copper niobium sulfide (P-43m) / ML-DFT (r2SCAN) / predicted band gap: 1.8 eV
amorphous SiO$_2$/HfO$_2$ gate stack with 3.6×10¹⁴ cations/cm² in its SnO_x dipole layer / ML-DFT (r2SCAN) (remark: a learned potential made the glass; this method failed a lab check; the HfO2 is largely crystalline) / ΔV$_{th}$: -0.02 V
BaSO$_4$(100)–Re(0001) interface / ML-r2SCAN+rVV10 with HSE06 band edges / n-SBH: 3.2 eV
yttrium phosphide(100) surface (Fm-3m) / ML-DFT (r2SCAN) / specific surface energy: 0.8 J m⁻²